Estimated by a model fitted to DFT

Crystal & Symmetry & System & Theory & Remark & Result \\
\hline
α-quartz SiO2 & - & substitutional Al on the Si sublattice next to a Cr atom at an interstitial site & surrogate HSE06 & shallow levels aren't counted & transition level for +1/0 relative to the VBM 3.84 eV \\
alpha-Al2O3 & R-3c & one Be atom in place of a host Al atom with Ta substituting for Al as its nearest neighbour & ML-HSE06 & shallow levels aren't counted & +1/0 level relative to the VBM 5.22 eV \\